# Learned estimates of DFT results

ML-r2SCAN+rVV10 gives amorphous 58.1SiO<sub>2</sub>·16.3Ta<sub>2</sub>O<sub>5</sub>·25.6SrO (remark: a learned potential made the glass) a mass density ρ<sub>m</sub> of 4.52 g cm⁻³. ML-r2SCAN+rVV10 gives amorphous 53.2ZnO·23.4MgO·17SnO<sub>2</sub>·6.4In<sub>2</sub>O<sub>3</sub> (remark: a learned potential made the glass) a mass density ρ<sub>m</sub> of 5.55 g cm⁻³. ML-r2SCAN+rVV10 gives amorphous Si<sub>0.46</sub>Y<sub>0.33</sub>Al<sub>0.21</sub>O<sub>0.692</sub>N<sub>0.692</sub> (remark: a learned potential made the glass) a mass density ρ<sub>m</sub> of 3.82 g cm⁻³. ML-r2SCAN+rVV10 predicts that amorphous Hf<sub>0.6</sub>Al<sub>0.4</sub>O<sub>1.518</sub>N<sub>0.188</sub> (remark: a learned potential made the glass) has a mass density ρ<sub>m</sub> of 7.57 g cm⁻³. ML-DFT-r2SCAN gives amorphous Fe<sub>72</sub>B<sub>8</sub>P<sub>20</sub> (remark: a learned potential made the glass) a mass density ρ<sub>m</sub> of 6.96 g cm⁻³. ML-r2SCAN+rVV10 predicts that amorphous 38.3B<sub>2</sub>O<sub>3</sub>·49.6SiO<sub>2</sub>·12Li<sub>2</sub>O (remark: a learned potential made the glass) has a mass density ρ<sub>m</sub> of 2.08 g cm⁻³. ML-r2SCAN+rVV10 gives amorphous 80.2ZrO<sub>2</sub>·19.8La<sub>2</sub>O<sub>3</sub> (remark: a learned potential made the glass) a mass density ρ<sub>m</sub> of 5.75 g cm⁻³. ML-r2SCAN+rVV10 gives amorphous Si<sub>0.47</sub>B<sub>0.25</sub>Na<sub>0.22</sub>W<sub>0.06</sub>O<sub>1.128</sub>N<sub>0.318</sub> (remark: a learned potential made the glass) a mass density ρ<sub>m</sub> of 2.72 g cm⁻³. ML-r2SCAN+rVV10 predicts that amorphous 55.7ZnO·35SnO<sub>2</sub>·9.3Ga<sub>2</sub>O<sub>3</sub> (remark: a learned potential made the glass) has a mass density ρ<sub>m</sub> of 5.99 g cm⁻³. ML-r2SCAN+rVV10 predicts that amorphous Nb<sub>0.4</sub>Zr<sub>0.38</sub>La<sub>0.22</sub>O<sub>1.707</sub>N<sub>0.255</sub> (remark: a learned potential made the glass) has a mass density ρ<sub>m</sub> of 5.48 g cm⁻³. ML-r2SCAN+rVV10 predicts that amorphous 36Al<sub>2</sub>O<sub>3</sub>·30.9SrO·11La<sub>2</sub>O<sub>3</sub>·22.1HfO<sub>2</sub> (remark: a learned potential made the glass) has a mass density ρ<sub>m</sub> of 4.97 g cm⁻³. ML-r2SCAN+rVV10 predicts that amorphous Hf<sub>0.82</sub>Al<sub>0.18</sub>O<sub>1.273</sub>N<sub>0.424</sub> (remark: a learned potential made the glass) has a mass density ρ<sub>m</sub> of 8.96 g cm⁻³. ML-r2SCAN+rVV10 predicts that amorphous (SiO<sub>2</sub>)<sub>0.79</sub>(SrO)<sub>0.15</sub>(MgO)<sub>0.06</sub> (remark: a learned potential made the glass) has a mass density ρ<sub>m</sub> of 2.68 g cm⁻³. ML-r2SCAN+rVV10 predicts that amorphous Ga<sub>28</sub>S<sub>72</sub> (remark: a learned potential made the glass) has a mass density ρ<sub>m</sub> of 2.83 g cm⁻³. ML-r2SCAN+rVV10 gives amorphous (Nb<sub>2</sub>O<sub>5</sub>)<sub>0.92</sub>(B<sub>2</sub>O<sub>3</sub>)<sub>0.08</sub> (remark: a learned potential made the glass) a mass density ρ<sub>m</sub> of 4.00 g cm⁻³. ML-r2SCAN+rVV10 predicts that amorphous 26.6Ga<sub>2</sub>O<sub>3</sub>·48.1GeO<sub>2</sub>·25.3SiO<sub>2</sub> (remark: a learned potential made the glass) has a mass density ρ<sub>m</sub> of 3.94 g cm⁻³.